Values estimated by a neural network (not calculations)

Compound	Symmetry	Case	Functional	Remark	Result
CsTiGe2Se8	Cm	-	ML-r2SCAN+rVV10	-	hole mass 2.3 mₑ
BiZn8Cd7O16	C2/m	(010) surface	ML-r²SCAN	-	vacuum work function 3.6 eV
non-crystalline Si30.1Al3.1Ca1O65.8	-	-	ML-r2SCAN+rVV10	a learned potential made the glass	Young's modulus (Y) 70 GPa
Ga0.0625Al0.9375Sb/Al0.6875In0.3125Sb interface on ZnTe(001)	-	-	ML-HSE06 with spin–orbit coupling	this method failed a lab check	E_c(In0.3125Al0.6875Sb) - E_c(Al0.9375Ga0.0625Sb) 0.0 eV
YPt3(100)/NiS(11-20) stack	-	-	ML-r2SCAN+rVV10	this method failed a lab check	work of separation per unit area 2.7 J/m²
La2MoO5	I4/m	-	ML-r2SCAN+U	-	electron effective mass 4 mₑ
tungsten dinitride	Fd-3m	carbon on the nitrogen site	ML-r2SCAN with HSE06 band edges	further charges may be stable	(1+/0) charge transition level above the VBM 0.5 eV
P63/mmc Ta4AlC3(0001) on P-3m1 La2O3(0001), fit 2	-	-	ML-r2SCAN+rVV10	this method failed a lab check	work of separation per unit area 1.8 J/m²
CrSnMoO6	P42nm	-	ML-r2SCAN+U	-	electron effective mass 3 mₑ
Zr5Hg4C4	P-3m1	(0001) surface	ML-r2SCAN+rVV10	-	vacuum work function 4.4 eV
Li2CaBr4 (lithium calcium bromide)	Pnma	-	ML-r²SCAN	-	formation enthalpy -2.0 eV per atom
non-crystalline Ti14Si13.4Ta6O59.9N6.7	-	-	ML-r²SCAN	a learned potential made the glass	estimated band gap E_g including band-tail states 2.6 eV
BiGaP2 (bismuth gallium phosphide)	Pmc21	magnesium on the gallium site	ML-HSE06	further charges may be stable	(0/1−) charge transition level above the VBM 0.0 eV
KNa2ErI6 (potassium sodium erbium iodide)	P21212	-	ML-r2SCAN+rVV10	-	electron effective mass 3 mₑ
Ca2LuSbO6	Pc	-	ML-r²SCAN	without LO-TO splitting	highest Γ-point phonon frequency 716 cm^-1
amorphous Si51La49 oxynitride with 10% N	-	-	ML-r²SCAN	a learned potential made the glass	form. energy -3.2 eV per atom